Surrogate-model predictions

## Mo2N (001) (anti-anatase structure)–Cd (0001) interface
ML-r²SCAN+rVV10 results
remark: this method has passed no lab check, and failed one on pairs that react
work of separation W_sep: 1.85 J/m2